# Machine-learning estimates for real and hypothetical materials (not simulated directly)

Calculations on substitutional Co on the Ga site in Ga2GeSe in No. 122 with ML-DD-RSH-CAM (remark: further charges may be stable) yield a (0/-1) thermodynamic transition level above the valence band edge of 0.47 eV.

Calculations on YAg2ScSe4 in No. 10 (at 300 K) with ML-r²SCAN+rVV10 yield an isotopically pure κ_ph of 0.76 W/mK.

Calculations on a Co vacancy defect in CsCoNpS3 in No. 63 (in the growth that favours it most) with ML-r²SCAN+rVV10 with HSE06 band edges (remark: further charges may be stable) yield a ΔH_f (E_F = E_VBM + E_g/2) of 0.48 eV.

Calculations on the WS2 homobilayer with ML-r²SCAN+rVV10 (remark: this method failed a lab check) yield a work of separation of 0.344 J/m².

With ML-r2SCAN meta-GGA, we obtain for the (100) surface plane of ZrTi5N6 in No. 12 a surface formation energy of 1.50 J/m².

With ML-r²SCAN+rVV10, we obtain for Pd(111)/Mo2N(100) (remark: this method failed a lab check) a work of separation of 3.75 J/m².

With ML-r2SCAN meta-GGA, we obtain for SrTa6O16 in No. 8 an estimated E_g of 3.43 eV.

With ML-r2SCAN meta-GGA, we obtain for Zn/Sr site exchange in Sr2ZnCoO2S2 in No. 156 (charge: 0) an energy cost of swapping two nearby atoms of 2.36 eV.

Calculations on Ibam SiS2(010) on Pnna GeAsSe(001) with ML-r²SCAN+rVV10 with HSE06 band edges yield a VBO (SiS2 relative to GeAsSe) of -0.90 eV.

With ML-r2SCAN meta-GGA, we obtain for ordered ScHf0.5Ti0.5P2 in No. 10 a modulus of rigidity (G) of 81 GPa.

Calculations on In2UBrCl6 in No. 1 with ML-r²SCAN+U yield an E_form of -1.55 eV atom⁻¹.

With ML-r2SCAN meta-GGA, we obtain for RhGa on GaN(10-10) an interface energy per unit area of 1.67 J/m².